Approximate values: calculated results with some random noise added.

Note that the approximate DFT (r2SCAN) Eb(sol–vac) (attraction positive) for diffusion of Ag-site Mo via Ag vacancies in cubic Ag (metallic silver) (Fm3̄m, fcc) is about 0.04 eV.
Q: What is the approximate DFT (r2SCAN) Eb(sol–vac) (attraction positive) for In migration by the vacancy mechanism in Ag (Fm-3m, fcc, on Ag's site, paired with a vacancy of Ag)? A: 0.17 eV.
If you need the Eb(sol–vac) (attraction positive) for Cu migration by the vacancy mechanism in W (Im-3m, bcc, on W's site, paired with a vacancy of W), approximate DFT (r2SCAN) gives 0.2 eV.
With exchange and correlation described by approximate DFT (r2SCAN), the Eb(sol–vac) (attraction positive) for diffusion of Au-site Pd via Au vacancies in cubic Au (gold) (Fm3̄m, fcc) is 0.01 eV.
When diffusion of Au-site Cu via Au vacancies in cubic Au (gold) (Fm3̄m, fcc) is treated with approximate DFT (r2SCAN), the Eb(sol–vac) (attraction positive) is 0.0 eV.
The approximate DFT (r2SCAN) result for the Eb(sol–vac) (attraction positive) of diffusion of Ni-site Ge via Ni vacancies in cubic Ni (nickel) (Fm3̄m, fcc) is about 0.25 eV.
What does approximate DFT (r2SCAN) give for the Eb(sol–vac) (attraction positive) of Ru migration by the vacancy mechanism in Ir (Fm-3m, fcc, on Ir's site, paired with a vacancy of Ir)? 0.0 eV.
Q: What is the approximate DFT (r2SCAN) Eb(sol–vac) (attraction positive) for diffusion of Nb-site Mo via Nb vacancies in cubic Nb (columbium) (Im3̄m, bcc)? A: about 0.09 eV.
If you need the Eb(sol–vac) (attraction positive) for diffusion of Ag-site Zr via Ag vacancies in cubic Ag (metallic silver) (Fm3̄m, fcc), approximate DFT (r2SCAN) gives -0.01 eV.
The approximate DFT (r2SCAN) functional places the Eb(sol–vac) (attraction positive) for diffusion of Ag-site Al via Ag vacancies in cubic Ag (metallic silver) (Fm3̄m, fcc) at 0.03 eV.
Note that the approximate DFT (r2SCAN) Eb(sol–vac) (attraction positive) for In migration by the vacancy mechanism in Ta (Im-3m, bcc, on Ta's site, paired with a vacancy of Ta) is about 0.3 eV.
If approximate DFT (r2SCAN) is used for Au migration by the vacancy mechanism in Al (Fm-3m, fcc, on Al's site, paired with a vacancy of Al), the resulting Eb(sol–vac) (attraction positive) is 0.19 eV.
What does approximate DFT (r2SCAN) give for the Eb(sol–vac) (attraction positive) of Co migration by the vacancy mechanism in W (Im-3m, bcc, on W's site, paired with a vacancy of W)? about 0.16 eV.
For Ru migration by the vacancy mechanism in Cu (Fm-3m, fcc, on Cu's site, paired with a vacancy of Cu), the Eb(sol–vac) (attraction positive) expected from approximate DFT (r2SCAN) is 0.0 eV.
In approximate DFT (r2SCAN), the Eb(sol–vac) (attraction positive) associated with diffusion of Ru-site Ni via Ru vacancies in hexagonal Ru (elemental ruthenium) (P6₃/mmc, hcp) is 0.2 eV.
The entry for diffusion of Mo-site Cr via Mo vacancies in cubic Mo (molybdenum) (Im3̄m, bcc) records the approximate DFT (r2SCAN) Eb(sol–vac) (attraction positive) as about 0.04 eV.
For the Eb(sol–vac) (attraction positive) of diffusion of Ag-site Nb via Ag vacancies in cubic Ag (metallic silver) (Fm3̄m, fcc), approximate DFT (r2SCAN) yields 0.04 eV.
[approximate DFT (r2SCAN)] The Eb(sol–vac) (attraction positive) for diffusion of Ag-site Pd via Ag vacancies in cubic Ag (metallic silver) (Fm3̄m, fcc) is about 0.0 eV.
